compound, symmetry, method, remark, result
β-Al₀.₅Ga₁.₅O₃/β-Al₀.₂₅In₀.₂₅Ga₁.₅O₃ interface grown on β-Al₀.₅Ga₁.₅O₃(010), -, an ML model of a dielectric-dependent hybrid with spin–orbit coupling, this method failed a lab check, CBO (second layer relative to the first layer) -0.53 eV
rhombohedral GeMn₆S₈, "R-3, #148", ML-r²SCAN, -, formation enthalpy -0.85 eV per atom
CaSn5, P-3m1, ML-r²SCAN, -, compression modulus 42.4 GPa
amorphous Hf85Zr9Sc6 oxynitride with 42% N, -, ML-r²SCAN, a learned potential made the glass, static dielectric constant 24.7